A fitted model's guesses for real and hypothetical materials (not first-principles results).

LaWP (space group Pnma)
functional: ML-r2SCAN meta-GGA
interband imaginary permittivity ε″ at 1.5 eV: 21.0

SrMn₆In₄ (space group P-6m2)
functional: ML-r2SCAN meta-GGA
interband imaginary permittivity ε″ at 1.5 eV: 22.7